Approximate values: calculated results with some random noise added.

Checked the approximate DFT (r2SCAN) shift in band alignment of GaAs with respect to germanium for GaAs on Ge(110) with C incorporated on Ge sites at the interface (incorporated dose: 1.46x10^14 at/cm2) and got 0.1 eV.
Note on He migration by the interstitial mechanism in C (Fd-3m, diamond-cubic, charge 0): 3D migration barrier with approximate hybrid DFT (HSE06) is 2.49 eV.
Method: approximate DFT (r2SCAN); property: upper limit of the migration energy within the (0 1 0) plane; structure: F_i diffusion in C54 titanium disilicide; value: 0.59 eV.
Approximate r2SCAN+rVV10 with HSE06 band edges conduction-band offset (film minus the substrate) for the cubic BN (100)/cubic Ba2MgWO6 (100) heterointerface: about 3.4 eV.
Turning to the (Mg_In–O_P) defect complex in ZB indium phosphide, the approximate hybrid DFT (HSE06) binding energy of the complex (isolated defects minus complex) for neutral pair from neutral constituents amounts to 2.4 eV.
The 3D migration barrier for As migration by the interstitial mechanism in C (Fd-3m, diamond-cubic, charge -1) (remark: The program warned of excitonic_instability at the lowest form or on the highest hop, so an electronic state may not be the lowest; At the highest saddle the closed shell isn't the lowest electronic state; If the spin changes on the way, to 2 unpaired electrons, the barrier in r2SCAN could be as low as 7.31 eV; If the spin changes on the way, to 2 unpaired electrons, the barrier in HSE06 could be as low as 7.57 eV), according to approximate hybrid DFT (HSE06), is 8.39 eV.
The approximate hybrid DFT (HSE06) prediction for the metastable E_CBM - E(0/1-) of the (Lu_Hf–S_O) defect complex in monoclinic hafnium oxide (P2_1/c) (remark: a level of Lu_Hf–S_O may be missing) is about 3.5 eV.
Estimated migration energy along [0 0 1] for Ta_i diffusion in zircon-type ZrSiO4 (net charge +5) (approximate DFT (r2SCAN)): about 2.31 eV.
Going by approximate r2SCAN+rVV10, the separation work for hexagonal Ru (0001) on hexagonal MoTe2 (0001) (remark: this method failed a lab check: work of separation) should be about 1.06 J m-2.
